Estimates, from a fitted model

# ML-estimated fundamental band gap [electronvolts]; ML-estimated hardness [GPa]
Ga$_3$Zn$_3$N$_5$ is 2.38, 11.3
Lu$_{0.61}$Ho$_{0.39}$VS$_4$ is 1.48, 3.25
Mg2ScSbTe1.5O4.5 is 1.93, 4.75
Fe$_3$Cd$_5$O$_9$F is 2.37, 4.89
VAs$_{0.96}$Sb$_{0.04}$O$_5$ is 2.44, 6.3
Sc2Cu1.3Mg0.7O5 is 2.27, 9.5
Mg$_2$PtO$_{3.9}$Se$_{0.1}$ is 2.43, 9.5
Rb$_{1.9}$Cs$_{0.1}$CuCl$_4$ is 1.97, 0.94
ZnSc$_{1.6}$Al$_{0.4}$O$_4$ is 5.20, 10.2
Mg$_{0.36}$Mn$_{0.64}$GeN$_2$ is 2.70, 11.7
K$_{0.25}$Rb$_{4.75}$Li$_6$B$_{11}$O$_{22}$ is 6.43, 3.77
Zr$_{0.25}$Sn$_{0.75}$S$_2$ is 1.80, 2.25
Ag$_{0.5}$GePb$_{1.75}$Se$_{3.95}$O$_{0.05}$ is 1.19, 1.43
CuGa$_{0.9}$In$_{0.1}$S$_2$ (I$\bar{4}$2d, No. 122) is 2.34, 4.12
Ge0.06Pb0.94S is 0.58, 0.71
Ba2ZnO2Cu2Se2 is 2.17, 3.47